Rough figures, taken from calculations and perturbed at random.

We report the approximate HSE binding energy (positive if they attract) (between neutral defects) for a complex of Sb at a substitutional site and As at a substitutional site in Si (silicon) as about 0.14 eV.
The approximate HSE prediction for the binding energy (positive if they attract) (between neutral defects) of a complex of a H interstitial and Sn-site In in rutile tin dioxide (P42/mnm) is about 3.25 eV.
For a system consisting of a complex of the Cd vacancy and Te-site I in CdTe (cadmium telluride), the approximate HSE binding energy (positive if they attract) (between neutral defects) is about 1.89 eV.
With exchange and correlation described by approximate HSE, the binding energy (positive if they attract) (between neutral defects) for a complex of In-site Mo and In-site Ga in bixbyite indium oxide (Ia-3) is about -0.41 eV.
Within approximate HSE, the binding energy (positive if they attract) (between neutral defects) for Ga on Al's site next to N on O's site in alpha-Al2O3 (R-3c) comes to about 0.19 eV.
The approximate HSE functional places the binding energy (positive if they attract) (between neutral defects) for a complex of an O interstitial and a H interstitial in beta-silicon nitride at 3.97 eV.
At the approximate HSE level, the binding energy (positive if they attract) (between neutral defects) for a complex of Bi at a substitutional site and As at a substitutional site in Ge (germanium) is about 0.83 eV.
At the approximate HSE level, the binding energy (positive if they attract) (between neutral defects) for a complex of a H interstitial and Mg-site Sc in MgO (magnesium oxide) is 3.39 eV.
Note on a complex of Zr-site La and Hf-site Al in ordered Hf0.5Zr0.5O2 (Pc, ordered alloy structure) (remark: Al_Hf–La_Zr(0) can rearrange into a lower defect; the host may rearrange around Al_Hf–La_Zr(0); Al_Hf–La_Zr can rearrange into a lower defect): binding energy (positive if they attract) (between neutral defects) with approximate HSE is 1.49 eV.
Turning to a complex of Zn at a substitutional site and P at a substitutional site in Si (silicon), the approximate HSE binding energy (positive if they attract) (between neutral defects) amounts to 2.15 eV.
If you need the binding energy (positive if they attract) (between neutral defects) for a complex of an O interstitial and a F interstitial in zinc-blende Si0.5Ge0.5 (ordered alloy structure) (remark: F_i can rearrange into a lower defect), approximate HSE gives about 1.14 eV.
We report the approximate HSE binding energy (positive if they attract) (between neutral defects) for a complex of a Ni interstitial and As at a substitutional site in Si (silicon) (remark: As_Si–Ni_i(0) is lower with its parts further apart) as about -0.10 eV.
The binding energy (positive if they attract) (between neutral defects) that approximate HSE assigns to a complex of Ti-site Ga and Ti-site Ga in rutile (titanium dioxide) (remark: sensitive to the host's soft mode; Ga_Ti–Ga_Ti can rearrange into a lower defect) is about 0.06 eV.
Using approximate HSE, we find that the binding energy (positive if they attract) (between neutral defects) for a complex of S-site O and S-site O in 2H-molybdenum disulfide is 0.35 eV.
Note on a complex of N-site O and Si-site Al in beta-silicon nitride (remark: the host may rearrange around O_N(0)): binding energy (positive if they attract) (between neutral defects) with approximate HSE is about 5.1 eV.
When a complex of a F interstitial and a monovacancy in Si (silicon) is treated with approximate HSE, the binding energy (positive if they attract) (between neutral defects) is about 3.23 eV.
